ML-r2SCAN+rVV10 predicts that EuIBr(101) surface in Pnma, orthorhombic has a VBM depth below vacuum of 3.7 eV.

ML-r2SCAN predicts that In3Pt(133) surface in Cmmm, orthorhombic has a vacuum work function of 4.1 eV.

ML-r2SCAN+U+rVV10 predicts that RbTlCoF4 in P21/m, monoclinic has an electron effective mass of 1.2 m_e.

ML-HSE06 predicts that Sr2Li2MgSiSe2 in C2/c, monoclinic has a predicted VBM–CBM gap of 1.2 eV.